# Surrogate-model predictions for known or invented materials (not calculations)

formula & space group & system & method & mean electron effective mass [m_e] \\
\hline
NaClF$_6$ & R3m, #160 & - & ML-r²SCAN & 5 \\
Li$_{13}$Cu$_2$I$_2$BrN$_4$ & P-1, #2 & - & ML-r²SCAN & 0.5 \\
Ir(SeO$_4$)$_2$ & C2/m, #12 & - & ML-r²SCAN+rVV10 & 8 \\
PtHfS$_4$ & C2/m, #12 & - & ML-r²SCAN+rVV10 & 0.6 \\
K$_4$Al$_4$SeS$_7$ & Fddd, #70 & - & ML-r²SCAN+rVV10 & 0.4 \\
KVBAs$_2$O$_8$(OH) & P2$_1$/c, #14 & - & ML-r²SCAN+U & 13 \\
BiAtBr$_2$ & C2/m, #12 & - & ML-r²SCAN+rVV10 & 0.5 \\
TlB(IO3)4 & F-43m & - & ML-r²SCAN & 1.6 \\
C6H16Ag2F4N2O6Sb2 & P21/c & - & ML-r²SCAN+rVV10 & 1.9 \\
ordered Rb$_{0.5}$K$_{0.5}$Cl & R-3m, #166 & - & ML-r²SCAN+rVV10 & 0.4 \\
RaSiH$_6$ & R-3m, #166 & - & ML-r²SCAN & 0.4 \\
C6F9N3S3 & P63/m & - & ML-r²SCAN+rVV10 & 4 \\
Mg2In4ReI4Br3 & P-4 & carriers: electrons & ML-HSE06 with spin-orbit coupling where it matters, over all directions & 1.5 \\
BiAlZrO$_5$ & C2/c, #15 & - & ML-r²SCAN & 1.1 \\
Mg$_2$MnO$_2$(AsO$_3$) & Pbam, #55 & - & ML-r²SCAN+U & 1.1 \\
K$_2$Pd$_3$PtS$_6$ & P-3m1, #164 & - & ML-r²SCAN & 0.6 \\
CdZnSb$_4$Se$_8$ & P-4, #81 & - & ML-r²SCAN+rVV10 & 0.5 \\
Li2Mn3InO8 & C2/m & - & ML-r²SCAN+U & 1.5 \\
NiPb(SO$_4$)$_2$ & P-3m1, #164 & - & ML-r²SCAN+U & 8 \\
AuCl$_3$ & P2$_1$/c, #14 & - & ML-r²SCAN+rVV10 & 2.3 \\
ZnB₂Te₄ & I4̄ & - & ML-HSE06 with spin-orbit coupling where it matters, over all directions & 0.4 \\
B9C2N9 & R3m & - & ML-r²SCAN & 0.5 \\
Sc2TeSe2 & Imm2 & - & ML-r²SCAN+rVV10 & 0.6 \\
K2NaPaO4 & Cmm2 & - & ML-r²SCAN & 12 \\